These calculated values have been blurred a little, so none is exact.

[approximate r2SCAN] The energy to transfer the dopant from the GaN interior to the interface for the Be-on-Ga or Be-on-In substitutional defect at the interface of In0.25Ga0.75N on (0001) GaN (0.95 x 10^14 cm^-2) is about -0.19 eV.
The table lists the approximate r2SCAN E(impurity at interface) − E(impurity in bulk Si) for B substituting for Ge or Si at the Si0.5Ge0.5/Si(110) heterointerface (1.19 x 10^14 cm^-2) (remark: the alloy is an ordered stand-in) as about -0.2 eV.
The approximate HSE06 value of the energy to transfer the dopant from the GaP interior to the interface for interstitial Cu at the GaP/Si(001) interface (1.69 x 10^14 cm^-2) is -0.69 eV.
For the E(impurity at interface) − E(impurity in bulk Si) of a substitutional N impurity (Ge or Si site) at the Ge-on-Si(001) interface (1.69 x 10^14 cm^-2) (remark: another sort of site lies lower), approximate HSE06 yields about -0.11 eV.
Approximate HSE06 energy to transfer the dopant from the Si0.75Ge0.25 interior to the interface for Mg substituting for Ge or Si at the Si0.75Ge0.25/Si(001) heterointerface (1.69 x 10^14 cm^-2) (remark: the alloy is an ordered stand-in): 0.1 eV.
Note that the approximate r2SCAN energy to transfer the dopant from the GaN interior to the interface for the S-on-N substitutional defect at the interface of Al0.25Ga0.75N on (0001)-oriented GaN (2.85 x 10^14 cm^-2) is about 0.10 eV.
For reference, the approximate r2SCAN E(impurity at interface) − E(impurity in bulk Si) for B substituting for Ge or Si at the Si/Si0.75Ge0.25(001) interface (0.83 x 10^14 cm^-2) (remark: the alloy is an ordered stand-in) is 0.02 eV.
The predicted E(impurity at interface) − E(impurity in bulk Si) for Br in an interfacial interstitial site of the Ge-on-Si(110) heterostructure (0.8 x 10^14 cm^-2) (remark: another sort of site lies lower), using approximate r2SCAN, is about -0.3 eV.
The approximate r2SCAN data give the energy to transfer the dopant from the In0.25Ga0.75N interior to the interface for Sb in place of N at the interface of In0.25Ga0.75N on GaN(0001) (0.71×10¹⁴ per cm²) as about 0.10 eV.
According to approximate r2SCAN, the E(impurity at interface) − E(impurity in bulk Si) for sulfur occupying the silicon site at the interface of GaP grown on (001)-oriented silicon (0.84 x 10^14 cm^-2) equals -0.28 eV.
The approximate r2SCAN prediction for the energy to transfer the dopant from the Si0.5Ge0.5 interior to the interface of interstitial Cl at the Si0.5Ge0.5/Si(111) interface (0.65 x 10^14 cm^-2) (remark: the alloy is an ordered stand-in) is 0.07 eV.
Checked the approximate r2SCAN energy to transfer the dopant from the Al0.25Ga0.75N interior to the interface for the Ge-on-Al or Ge-on-Ga substitutional defect at the interface of Al0.25Ga0.75N on (0001) GaN (2.85 x 10^14 cm^-2) and got about -0.02 eV.
When P in place of Ge or Si at the interface of Si0.5Ge0.5 on Si(110) (1.19×10¹⁴ per cm²) (remark: the alloy is an ordered stand-in) is treated with approximate r2SCAN, the E(impurity at interface) − E(impurity in bulk Si) is 0.0 eV.
Result for interstitial Cl at the Si0.5Ge0.5/Si(111) interface (1.95 x 10^14 cm^-2) (remark: the alloy is an ordered stand-in), approximate HSE06 level, energy to transfer the dopant from the Si0.5Ge0.5 interior to the interface: 0.0 eV.
For In0.5Al0.5As on InP(001) with F incorporated interstitially at the interface (1.43 x 10^14 cm^-2), approximate r2SCAN gives the energy to transfer the dopant from the In0.5Al0.5As interior to the interface as -0.1 eV.
For a system consisting of the Te-on-P substitutional defect at the interface of In0.5Al0.5P on (001)-oriented In0.5Ga0.5P (1.55 x 10^14 cm^-2), the approximate r2SCAN energy to transfer the dopant from the In0.5Ga0.5P interior to the interface is about 0.1 eV.
For a system consisting of Sn substituting for Ge or Si at the Si/Si0.75Ge0.25(001) interface (0.41 x 10^14 cm^-2) (remark: the alloy is an ordered stand-in), the approximate r2SCAN energy to transfer the dopant from the Si0.75Ge0.25 interior to the interface is 0.01 eV.
With approximate r2SCAN, the energy to transfer the dopant from the Al0.5Ga0.5As interior to the interface for the Be-on-Al or Be-on-Ga substitutional defect at the interface of Al0.5Ga0.5As on (001) GaAs (0.78 x 10^14 cm^-2) is about -0.2 eV.
